Within ML-r2SCAN with hybrid band edges, the GaN/Tm₀.₆Mg₀.₄O₁.₃ interface (remark: a learned potential made the glass; this method failed a lab check; 4f levels left out) is found to have a conduction band lineup (Tm₀.₆Mg₀.₄O₁.₃ measured from GaN) of 1.3 eV.
The Li_Zn defect in ordered Cd₀.₅Zn₀.₅Te (space group P3m1, trigonal) was studied in ML-hybrid DFT (HSE06) (remark: further charges may be stable), where its E(0/−1) - E_VBM equals 0.1 eV.